# Values estimated by a neural network for possibly hypothetical materials (not simulated directly)

Compound, Space group, Method, Remark, Highest Γ-point phonon frequency [cm⁻¹]
Sc₂PVO₆, R3, ML-PBEsol+U, without LO-TO splitting, 810
Ga7InP8, F-43m, ML-r2SCAN, without LO-TO splitting, 383
SnTiO₃, Pbam, ML-HSE06, without LO-TO splitting, 811
Zr₆BiGdO₁₆, C2, ML-r2SCAN, without LO-TO splitting, 722
Ag5KF4, Cm, ML-r2SCAN, without LO-TO splitting, 332
Zn2Sn2AsP3, P21/c, ML-r2SCAN+rVV10, without LO-TO splitting, 351
EuLiRb₂Br₅, R3, ML-r2SCAN+rVV10, without LO-TO splitting, 280
Ga₄Ta₅, P6₃/mcm, ML-r2SCAN, without LO-TO splitting, 288